Predictions of a model fitted to DFT.

We ran ML-r2SCAN meta-GGA on orthorhombic Al5P3S3 (space group No. 25) and found that its low-frequency dielectric constant is 8. We ran ML-r2SCAN and r2SCAN+rVV10 on monoclinic Ca4Zn4SeSO6 (space group No. 5) and found that its low-frequency dielectric constant is 12. When rhombohedral CsFe(CO3)2 (space group No. 148) is calculated with ML-PBEsol+U, the low-frequency dielectric constant is 10. When ZnScInTiO6 (space group P21) is calculated with ML-r2SCAN meta-GGA, the low-frequency dielectric constant is 27. We ran ML-r2SCAN and HSE06 on cubic BeIn6F8 (space group No. 216) and found that its low-frequency dielectric constant is 26. When InGeAsSe (space group P3m1) is calculated with ML-r2SCAN and r2SCAN+rVV10, the low-frequency dielectric constant is 12. When monoclinic CaNb2N4 (space group No. 9) is calculated with ML-r2SCAN meta-GGA, the low-frequency dielectric constant is 24. We ran ML-r2SCAN meta-GGA on Pb5ZrTi4Se15 (space group Cmm2) and found that its low-frequency dielectric constant is 64.